# Learned estimates of DFT results for materials that may not exist

HfRu₂In (No. 123)
functional: ML-r²SCAN
unscreened plasma energy (minimum over polarisation directions): 4.23 eV

Sc₆SbY₂S₃ (No. 12)
functional: ML-r²SCAN
unscreened plasma energy (minimum over polarisation directions): 1.64 eV

ZrPd8Ba2 (C2/m)
functional: ML-r²SCAN
unscreened plasma energy (minimum over polarisation directions): 2.25 eV

Ni₃Al₂Ti₂ (No. 160)
functional: ML-r²SCAN
unscreened plasma energy (minimum over polarisation directions): 1.53 eV

Zn₂Sn₈BiSb₁₀ (No. 148)
functional: ML-r²SCAN+rVV10
unscreened plasma energy (minimum over polarisation directions): 2.36 eV

Rh₂Mn₅Au₅ (No. 12)
functional: ML-r²SCAN
unscreened plasma energy (minimum over polarisation directions): 2.97 eV

Ca₃ScNi₈ (No. 160)
functional: ML-r²SCAN
unscreened plasma energy (minimum over polarisation directions): 3.05 eV

CaZrMg (No. 129)
functional: ML-r²SCAN
unscreened plasma energy (minimum over polarisation directions): 1.69 eV

Mg₂₈Ga₁₅Ge₅ (No. 160)
functional: ML-r²SCAN
unscreened plasma energy (minimum over polarisation directions): 2.53 eV

ScZrPd (No. 99)
functional: ML-r²SCAN
unscreened plasma energy (minimum over polarisation directions): 3.32 eV

YPd2 (Cmcm)
functional: ML-r²SCAN
unscreened plasma energy (minimum over polarisation directions): 3.89 eV

LaSc₈ (No. 139)
functional: ML-r²SCAN
unscreened plasma energy (minimum over polarisation directions): 2.10 eV

CaIn₅Al (No. 123)
functional: ML-r²SCAN
unscreened plasma energy (minimum over polarisation directions): 6.48 eV

Ni₇PtGe₈ (No. 123)
functional: ML-r²SCAN
unscreened plasma energy (minimum over polarisation directions): 3.92 eV

TiCo₃Te₈ (No. 12)
functional: ML-r²SCAN+rVV10
unscreened plasma energy (minimum over polarisation directions): 2.30 eV

PrNi₃In₆ (No. 12)
functional: ML-r²SCAN
unscreened plasma energy (minimum over polarisation directions): 3.21 eV

SrMg11Ag (C2/m)
functional: ML-r²SCAN
unscreened plasma energy (minimum over polarisation directions): 4.61 eV

SrY₂Zn₂Ge₂ (No. 166)
functional: ML-r²SCAN
unscreened plasma energy (minimum over polarisation directions): 1.59 eV

MgTiRh₂C (No. 123)
functional: ML-r²SCAN
unscreened plasma energy (minimum over polarisation directions): 3.26 eV

Ta₃Pt (No. 47)
functional: ML-r²SCAN
unscreened plasma energy (minimum over polarisation directions): 3.08 eV

Y5Ti2Cr2Ru (C2/m)
functional: ML-r²SCAN
unscreened plasma energy (minimum over polarisation directions): 1.45 eV

La₄NSe₂S (No. 10)
functional: ML-r²SCAN+rVV10
unscreened plasma energy (minimum over polarisation directions): 2.34 eV

RhNiSn₃ (No. 107)
functional: ML-r²SCAN
unscreened plasma energy (minimum over polarisation directions): 4.08 eV

LaSc₂Ir (No. 99)
functional: ML-r²SCAN
unscreened plasma energy (minimum over polarisation directions): 2.10 eV

Hf₄MnIn₃ (No. 139)
functional: ML-r²SCAN
unscreened plasma energy (minimum over polarisation directions): 2.35 eV

Cu₂Sn (No. 63)
functional: ML-r²SCAN
unscreened plasma energy (minimum over polarisation directions): 6.33 eV

W₁₂ZnGe₃ (No. 47)
functional: ML-r²SCAN
unscreened plasma energy (minimum over polarisation directions): 4.40 eV

Ti₅Ag₄Ru (No. 1)
functional: ML-r²SCAN
unscreened plasma energy (minimum over polarisation directions): 2.08 eV

Ca₂Ni₆AuP (No. 12)
functional: ML-r²SCAN
unscreened plasma energy (minimum over polarisation directions): 2.31 eV

YCuAuTi₂ (No. 119)
functional: ML-r²SCAN
unscreened plasma energy (minimum over polarisation directions): 2.18 eV

HfIr₃H (No. 160)
functional: ML-r²SCAN
unscreened plasma energy (minimum over polarisation directions): 3.58 eV

Ca₄ScTe₅ (No. 139)
functional: ML-r²SCAN+rVV10
unscreened plasma energy (minimum over polarisation directions): 0.45 eV